Within ML-DFT-r2SCAN, SnAuGa6 (P-1) is found to have a states at the Fermi level of 0.324 per eV per atom.
Zr5Ga3 (Cmmm) was studied in ML-DFT-r2SCAN, where its states at the Fermi level equals 0.77 per eV per atom.
Within ML-DFT-r2SCAN, Sc3ZrZn (Amm2) is found to have a states at the Fermi level of 0.94 per eV per atom.
Within ML-DFT-r2SCAN, Ni3PS (P21/m) is found to have a states at the Fermi level of 0.71 per eV per atom.
Within ML-DFT-r2SCAN, BaLi2Mg2Ag3Pt (P-3m1) is found to have a states at the Fermi level of 0.362 per eV per atom.
Within ML-DFT-r2SCAN, FeIn5Te (P4/mmm) is found to have a states at the Fermi level of 0.417 per eV per atom.
Within ML-DFT-r2SCAN, Ni4GeSb2 (I4/mcm) is found to have a states at the Fermi level of 0.483 per eV per atom.
Within ML-DFT-r2SCAN, Zn2Ni3Ag2 (C2/m) is found to have a states at the Fermi level of 0.567 per eV per atom.
Ag7Pd2RhAu13 (P-42m) was studied in ML-DFT-r2SCAN, where its states at the Fermi level equals 0.320 per eV per atom.
CuTi4Te8 (P3m1) was studied in ML-DFT-r2SCAN, where its states at the Fermi level equals 0.489 per eV per atom.
Within ML-DFT-r2SCAN, CaIr8Bi3 (P3m1) is found to have a states at the Fermi level of 0.644 per eV per atom.
Sc2Cu3Ga4 (Fmmm) was studied in ML-DFT-r2SCAN, where its states at the Fermi level equals 0.379 per eV per atom.
Ti2PdIn (P4/mmm) was studied in ML-DFT-r2SCAN, where its states at the Fermi level equals 0.593 per eV per atom.
Within ML-DFT-r2SCAN, Sc3BiSe2 (Immm) is found to have a states at the Fermi level of 0.556 per eV per atom.
Within ML-DFT-r2SCAN, Pd7In2 (P42/mnm) is found to have a states at the Fermi level of 0.420 per eV per atom.
La3AgRh8 (R-3m) was studied in ML-DFT-r2SCAN, where its states at the Fermi level equals 0.78 per eV per atom.
LuZnSb2 (P4/nmm) was studied in ML-DFT-r2SCAN, where its states at the Fermi level equals 0.279 per eV per atom.
Co3Ge (Cmcm) was studied in ML-DFT-r2SCAN, where its states at the Fermi level equals 0.590 per eV per atom.
Sr2Ge2Sb3 (C2/m) was studied in ML-r2SCAN+rVV10, where its states at the Fermi level equals 0.192 per eV per atom.
SrZnPt2In (I-4m2) was studied in ML-DFT-r2SCAN, where its states at the Fermi level equals 0.395 per eV per atom.
FeCu2Ni4Pd5 (P1) was studied in ML-DFT-r2SCAN, where its states at the Fermi level equals 0.73 per eV per atom.
Within ML-DFT-r2SCAN, Ba4SiGa4 (P42/nmc) is found to have a states at the Fermi level of 0.304 per eV per atom.
Within ML-r2SCAN+rVV10, CaY2Bi2 (P4/mbm) is found to have a states at the Fermi level of 0.236 per eV per atom.
Ca2Y3Fe3N4O4 (R-3m) was studied in ML-DFT-r2SCAN, where its states at the Fermi level equals 0.139 per eV per atom.
Ti7Pt8InSi8 (I-4c2) was studied in ML-DFT-r2SCAN, where its states at the Fermi level equals 0.355 per eV per atom.
Within ML-DFT-r2SCAN, Sr5PdAl4 (P4/mmm) is found to have a states at the Fermi level of 0.573 per eV per atom.
ScPt2 (P63/mmc) was studied in ML-DFT-r2SCAN, where its states at the Fermi level equals 0.476 per eV per atom.
Sc5AuGe4 (P4/mmm) was studied in ML-DFT-r2SCAN, where its states at the Fermi level equals 0.529 per eV per atom.
Within ML-DFT-r2SCAN, MoNaP (P-62m) is found to have a states at the Fermi level of 0.419 per eV per atom.
ZnTaN2 (P3m1) was studied in ML-DFT-r2SCAN, where its states at the Fermi level equals 0.255 per eV per atom.
Ni7Sc2P5 (Pbcn) was studied in ML-DFT-r2SCAN, where its states at the Fermi level equals 0.468 per eV per atom.
Ca3Rh2Zn3 (Cmcm) was studied in ML-DFT-r2SCAN, where its states at the Fermi level equals 0.419 per eV per atom.